Machine-learning estimates, not calculations

Crystal & Symmetry & System & Method & Remark & Result \\
\hline
anatase TiO2 & - & La on Ti's site next to interstitial F & ML-HSE06 & shallow levels aren't counted & (0/-2) level measured from the valence band maximum 1.37 eV \\
zinc-blende ZnS & - & 1NN complex of an extra O atom between lattice sites with the Ag-on-Zn substitution & ML-predicted HSE06 & shallow levels aren't counted & transition level above valence band (+1/0) 0.22 eV \\
ZnSe & - & interstitially diffusing Sb in the -1 charge state, zinc-blende & ML-estimated HSE06 & - & migration enthalpy 0.86 eV \\
alpha-quartz SiO2 & - & Si interstitial as a nearest neighbour of an extra Cu atom between lattice sites & surrogate HSE06 & - & neutral-state association energy 2.97 eV \\
monoclinic HfO2 & P21/c & single As atom replacing Hf and Sn occupying one Hf site on neighbouring sites & ML-predicted HSE06 & shallow levels aren't counted & ε(+1/-1) − E_V 3.28 eV \\
wurtzite GaN & - & Te substituting for N paired with a Li atom at an interstitial site & surrogate HSE06 & - & defect-pair binding energy for Te_N(+1) + Li_i(+1) → Te_N–Li_i(+2) -0.18 eV \\
3C-SiC & - & Al occupying one Si site in the first coordination shell of an interstitial Co atom & ML-estimated HSE06 & - & fixed-charge binding energy for Al_Si(-1) + Co_i(+1) → Al_Si–Co_i(0) 0.7 eV \\
α-Al2O3 & - & vacant O site directly beside the B-on-Al substitution & surrogate HSE06 & shallow levels aren't counted & 0/-1 ionization level above the VBM 6.9 eV \\
zinc-blende GaAs & - & K_Ga-Zn_Ga complex & ML-estimated HSE06 & - & defect-pair binding energy for K_Ga(-2) + Zn_Ga(-1) → K_Ga–Zn_Ga(-3) -0.52 eV \\
hexagonal La2O3 & P-3m1 & Ga on O's site next to Ti on La's site & ML-predicted HSE06 & shallow levels aren't counted & ε(+1/0) − E_V 3.03 eV \\
rutile SnO2 & - & Cl substituting for O immediately neighbouring an interstitial F atom & ML-estimated HSE06 & shallow levels aren't counted & +3/+2 ionization level above the VBM 0.23 eV \\
Ru & P63/mmc & Cu_Ru–V_Ru pair, hcp & ML-r2SCAN & - & migration barrier 2.09 eV \\